A fitted model's guesses for possibly hypothetical materials (not first-principles results):

Crystal	Space group	Theory	Predicted lowest direct energy gap with spin–orbit effects [eV]
silver gallium tin sulfide AgGaSnS4	Imma	ML-DFT (r2SCAN)	0.82
platinum tin telluride PtSnTe	P2_13	ML-hybrid DFT (HSE06)	0.56
K3AsS4	P42/mnm	ML-hybrid DFT (HSE06)	3.14
Ba2InSBrO2	P4/nmm	ML-hybrid DFT (HSE06)	2.87
CaY3Mg2Zr3N9	Cmcm	ML-hybrid DFT (HSE06)	1.18
sodium calcium tungsten nitride NaCa4W2N7	Pnma	ML-hybrid DFT (HSE06)	3.56
AlTe6Br3	R-3c	ML-r2SCAN+rVV10	1.25
ZnAlPSe	P3m1	ML-hybrid DFT (HSE06)	2.90
CsRbTl2Cd2F12	Pc	ML-hybrid DFT (HSE06)	4.26
NaCdPS4	I-4	ML-r2SCAN+rVV10	3.36
Zn2Si2As3P	C2	ML-GW (G0W0 from r2SCAN)	1.91
CsIn2F7	C2/c	ML-DFT (r2SCAN)	4.74
Ca3WO6	C2/m	ML-DFT (r2SCAN)	3.64
TlICl4	C2/c	ML-hybrid DFT (HSE06)	2.65
GeIn4S7	Pmn2_1	ML-hybrid DFT (HSE06)	2.46
K4Rb2LiBeAg6Sb5	P3	ML-hybrid DFT (HSE06)	1.33